These calculated values have been blurred a little, so none is exact.

The value we adopt for the approximate HSE binding energy (positive if they attract) (between neutral defects) of F on O's site next to Sn on Zn's site in wurtzite ZnO (P63mc) is about 0.76 eV.
At the approximate r2SCAN+rVV10 level, the work of separation for Pm-3m LaPb3(110) on Pnma LaYO3(100) (remark: this method failed a lab check: work of separation) is about 1.23 J/m².
Modelling C on O's site next to Ti on In's site in bixbyite In2O3 (Ia-3) with approximate HSE, one finds that the metastable transition level below conduction band (+4/+3) is 0.72 eV.
Approximate HSE predicts the metastable transition level below conduction band (+1/0) for the hydrogen–hydrogen complex (H_i–H_i) in c-BN to be about 4.91 eV.
For the fluorine–iron complex (FO–FeGa) in monoclinic Ga2O3, the transition level above valence band (+2/+1) at the approximate r²SCAN level of theory is about -0.1 eV.
Our approximate HSE06 + spin-orbit coupling estimate of the electron barrier from the first layer into the second for the In0.4375Al0.1875Ga0.375As/In0.3125Al0.6875As0.8125Sb0.1875 heterojunction on a (001) InP substrate is about 0.62 eV.
The binding energy (positive if they attract) (Fermi level at the valence band's top) for the aluminum–hydrogen complex (Al_Zn–H_i) in ZnTe, according to approximate HSE, is about -0.15 eV.
Property: valence offset (film less substrate); system: P-4m2 AlGaAs2(112) [zincblende (110)] on Fd-3m MgAl2O4(110); approximate r2SCAN+rVV10 with HSE06 band edges value: about 3.87 eV.
Approximate HSE binding energy (positive if they attract) (between neutral defects) for the carbon–lithium complex (C_Si–Li_i) in α-quartz SiO2 (remark: C_Si–Li_i can rearrange into a lower defect): about 2.27 eV.
Using approximate r2SCAN with HSE06 band edges, we find that the hole barrier for Pt2Ga3 in contact with AlGaN2(0001) (remark: this method failed its lab check) is about 2.14 eV.
Based on approximate HSE, the binding energy (positive if they attract) (between neutral defects) for the chlorine–oxygen complex (Cl_O–O_i) in baddeleyite (ZrO2) (remark: Cl_O–O_i(0) has rearranged away from the named sites) is estimated at about 2.99 eV.
For the tin–vacancy complex (SnGa–VAs) in GaAs (remark: Sn_Ga–v_As(-1) can rearrange into a lower defect; Sn_Ga–v_As can rearrange into a lower defect), we find the approximate r²SCAN transition level above valence band (0/-1) to be about 0.41 eV.
The approximate HSE functional places the transition level above valence band (+1/-1) for the germanium–oxygen complex (Ge_Ga–O_i) in β-Ga2O3 (#12) at 2.40 eV.
The entry for Cl_i diffusion in bixbyite In2O3 (q = +1) records the approximate r²SCAN migration barrier (in all three dimensions) as about 1.52 eV.
